Estimates, from a fitted model

compound | ML-estimated hardness [HV]
Ag1 Er1 S3 Sr1: 232
Ca3Ni2Ge2: 411
F3 Gd2 N1: 688
Na₀.₉₅K₀.₀₅: 11.0
VSi: 1320
Hf₀.₇₄₉₇Mn₀.₀₁₅₃Ni₂: 659
Cu1 S3 Sr1 Y1: 293
Au1 Co1 Pd4: 213